# Predictions of a model fitted to DFT for materials that may not exist

orthorhombic Sr₂V₂O₅ in #40, neutral O vacancy (Vac(O)), oxygen-rich environment
functional: ML-r2SCAN+U
formation energy: 5.34 eV

Ru3PtO8 in Immm, neutral Pt vacancy, Pt-rich
functional: ML-r2SCAN
formation energy: 3.22 eV

rhombohedral LiSbO₃ in #161, neutral Sb vacancy (V(Sb)), antimony-rich environment
functional: ML-r2SCAN
formation energy: 11.37 eV

tetragonal Ta₇Sb₂Se in #129, neutral Se vacancy (V(Se)), selenium-rich environment
functional: ML-r2SCAN+rVV10
formation energy: 2.74 eV